# ML estimates for known or invented materials (not simulated directly)

ZnGa₂Te₃Se [No. 1] by ML-r2SCAN+rVV10 → effective hole mass for density of states calculations 0.90 m_e
BaIr₂(SnO₄)₃ [No. 2] by ML-r2SCAN+U → effective hole mass for density of states calculations 6.2 m_e
NaCaIrH₆ [No. 216] by ML-r2SCAN meta-GGA → effective hole mass for density of states calculations 37.5 m_e
C₁₄Cl₁₆N₄S₂Si [No. 2] by ML-r2SCAN+rVV10 → effective hole mass for density of states calculations 8.3 m_e
Ca6Al3V3Sn2O21 [P-1] by ML-r2SCAN meta-GGA → effective hole mass for density of states calculations 7.7 m_e
C32H28Cl2CuN4 [P-1] by ML-r2SCAN+rVV10 → effective hole mass for density of states calculations 9.7 m_e
CsUF₆ [No. 225] by ML-r2SCAN+U → effective hole mass for density of states calculations 40 m_e
FrCsMg₂H₄F₂ [No. 5] by ML-r2SCAN meta-GGA → effective hole mass for density of states calculations 2.81 m_e
SrCaAl₂F₁₀ [No. 139] by ML-r2SCAN meta-GGA → effective hole mass for density of states calculations 13.6 m_e
Na₂Ca₂(CO₃)₃ [No. 146] by ML-r2SCAN meta-GGA → effective hole mass for density of states calculations 12.6 m_e
Li₂FeIO₆ [No. 14] by ML-r2SCAN meta-GGA → effective hole mass for density of states calculations 4.7 m_e
BiAlSe₃ [No. 36] by ML-r2SCAN+rVV10 → effective hole mass for density of states calculations 2.22 m_e
La₃BiAs₂O₃ [No. 3] by ML-r2SCAN meta-GGA → effective hole mass for density of states calculations 1.47 m_e
RbBiTe2 [R-3m] by ML-r2SCAN+rVV10 → effective hole mass for density of states calculations 6.3 m_e
RuGa₃ [No. 136] by ML-r2SCAN meta-GGA → effective hole mass for density of states calculations 0.96 m_e
BiAgTeSe [Cmm2] by ML-r2SCAN+rVV10 → effective hole mass for density of states calculations 1.67 m_e
NaLi₂NbSe₄ [No. 111] by ML-r2SCAN+rVV10 → effective hole mass for density of states calculations 3.57 m_e
Li₂Mo₃Br₉ [No. 12] by ML-r2SCAN+rVV10 → effective hole mass for density of states calculations 5.1 m_e
GaTi₂VO₈ [No. 13] by ML-r2SCAN+rVV10 → effective hole mass for density of states calculations 4.0 m_e
Ba₃Ni₅Mo₈O₂₄ [No. 16] by ML-r2SCAN+U → effective hole mass for density of states calculations 5.4 m_e
BaSrLaBiO₆ [No. 7] by ML-r2SCAN meta-GGA → effective hole mass for density of states calculations 7.9 m_e
C₁₃H₁₅CuBr₃O₅ [No. 7] by ML-r2SCAN+rVV10 → effective hole mass for density of states calculations 7.4 m_e
Li₁₆H₁₀FNOS [No. 2] by ML-r2SCAN+rVV10 → effective hole mass for density of states calculations 7.1 m_e
Cs₃LiZr₂Te₃Se₃ [No. 2] by ML-r2SCAN meta-GGA → effective hole mass for density of states calculations 1.27 m_e
Li₃YBi₂Se₆ [No. 12] by ML-r2SCAN meta-GGA → effective hole mass for density of states calculations 1.07 m_e
Ba4Sr2Br6O3 [Cm] by ML-r2SCAN+rVV10 → effective hole mass for density of states calculations 9.0 m_e
S16H18O4 [P-1] by ML-r2SCAN+rVV10 → effective hole mass for density of states calculations 5.9 m_e
Ba2CaP2 [Ibam] by ML-r2SCAN+rVV10 → effective hole mass for density of states calculations 0.83 m_e
NaNbSi₂O₆ [No. 15] by ML-r2SCAN+U → effective hole mass for density of states calculations 10.3 m_e
KLiMnBr₄ [No. 11] by ML-r2SCAN+U+rVV10 → effective hole mass for density of states calculations 4.4 m_e
FrCuF3 [I41cd] by ML-r2SCAN meta-GGA → effective hole mass for density of states calculations 5.8 m_e
KMnVSe₃ [No. 2] by ML-r2SCAN meta-GGA → effective hole mass for density of states calculations 5.2 m_e